Estimated by a model fitted to DFT

We ran ML-estimated r2SCAN+rVV10 on AlNbO$_4$(001) [C2/m] with a LuPd(111) [Pm$\bar{3}$m] overlayer (remark: this method failed a lab check: work of separation) and found that its W$_{sep}$ is 1.37 J/m^2.

We ran ML-estimated r2SCAN+rVV10 on Ni(110) [Fm$\bar{3}$m] with a LuIr$_2$(110) [Fd$\bar{3}$m] overlayer and found that its W$_{sep}$ is 3.91 J/m^2.

When the Fd-3m Gd2Ti2O7(100)/I222 Ag2BaSnSe4(001) interface is calculated with ML-estimated r2SCAN+rVV10, the W$_{sep}$ is 0.92 J/m^2.

We ran ML-estimated r2SCAN+rVV10 on C2/m Nb2Se(001) on P63/mmc Hf(0001) and found that its W$_{sep}$ is 2.62 J/m^2.